# Properties predicted by machine learning for possibly hypothetical materials (not first-principles results)

Task: estimate the ML-r2SCAN+rVV10 result for amorphous In63W25Sn12 oxide (remark: a learned potential made the glass).
Answer: Young's modulus E 89 GPa